# Approximate values from a learned model for materials that may not exist (not first-principles results)

* tetragonal LaAsSi (P4_2/mmc): ML-r2SCAN meta-GGA elastic shear modulus 35.9 GPa
* triclinic AgSmOS (P-1): ML-r2SCAN meta-GGA elastic shear modulus 34.6 GPa
* monoclinic C6H6MnN4S2 (P2_1/c): ML-r2SCAN+rVV10 elastic shear modulus 6.6 GPa
* tetragonal SnSrLi2Se4 (I-42m): ML-r2SCAN+rVV10 elastic shear modulus 18.8 GPa